Machine-learning estimates, not calculations

According to estimated r2SCAN+rVV10, cubic Fe3O4 (100) with a cubic TiN (100) overlayer has a W_sep of 3.19 J/m2.
According to estimated r2SCAN+rVV10, monoclinic ScAl3N4 (010) [wurtzite (11-20)] with an orthorhombic BaPdS2 (010) overlayer has a W_sep of 0.83 J/m2.
At the estimated r2SCAN+rVV10 level, Pm-3m Pd3Sn(110) on I4/mcm Mo2B(001) shows a W_sep of 4.01 J/m2.
At the estimated r2SCAN+rVV10 level, Im-3m Mo(110) on I4/mcm Zr2Si(101) shows a W_sep of 4.38 J/m2.
According to estimated r2SCAN+rVV10, Au(111) on Zr-ended SrZrO3(010) (orthorhombic perovskite structure) (remark: this method failed a lab check: a work of adhesion's change between two substrates) has a W_sep of 0.96 J/m2.
At the estimated r2SCAN+rVV10 level, orthorhombic ZnAs (010) with a NaCl-type TbAs (100) overlayer (remark: this method failed a lab check: work of separation) shows a W_sep of 0.87 J/m2.
At the estimated r2SCAN+rVV10 level, R32 Ni3Se2(10-11) on Cmcm TaB(111) shows a W_sep of 2.53 J/m2.
At the estimated r2SCAN+rVV10 level, orthorhombic YGe3 (021) with an orthorhombic NiGe (001) overlayer shows a W_sep of 1.85 J/m2.